Estimated by a model fitted to DFT

| Compound | Functional | Remark | Work of separation [J/m²] |
|---|---|---|---|
| cubic Yb (111) on a trigonal Pd3P2S8 (0001) substrate | ML-predicted r2SCAN+rVV10 | this method failed a lab check: work of separation | 1.1 |
| R-3m RbHoSe2(10-14) on P-3m1 BaMg2As2(10-11) | ML-predicted r2SCAN+rVV10 | - | 0.66 |
| hexagonal Nb3S4 (11-20) on an orthorhombic Ba2ZnBi2 (110) substrate | ML-predicted r2SCAN+rVV10 | this method failed a lab check: work of separation | 0.92 |
| Fd-3m LaRh2(111) on I4/mcm TiSb2(112) | ML-predicted r2SCAN+rVV10 | - | 3.02 |
| Fd-3m TiW(100) [bcc (100)] on Fm-3m BaTe(100) | ML-predicted r2SCAN+rVV10 | this method failed a lab check: work of separation | 1 |
| I4/mmm TiAl3(001) on Pnma CaZrO3(100) | ML-predicted r2SCAN+rVV10 | this method failed a lab check: work of separation | 1.75 |
| hexagonal YGa2 (0001) on a cubic Yb (110) substrate | ML-predicted r2SCAN+rVV10 | - | 2.07 |
| L12 VRh3 (100) on a Pu2C3-type Y2C3 (100) substrate | ML-predicted r2SCAN+rVV10 | - | 3.09 |
| hexagonal Cr2AlC (10-10) on a cubic InAs (110) substrate | ML-predicted r2SCAN+rVV10 | this method failed a lab check: work of separation | 1.2 |
| Al (001) coating on YSi (010) (CrB structure) | ML-predicted r2SCAN+rVV10 | this method has passed no lab check, and failed one on pairs that react | 1.81 |
| fcc Ni (110) on an orthorhombic InI (010) substrate | ML-predicted r2SCAN+rVV10 | this method failed a lab check: work of separation | 1.72 |
| Os(0001) on Ta3N5(011) (pseudobrookite structure) | ML-predicted r2SCAN+rVV10 | this method failed its lab check | 2.03 |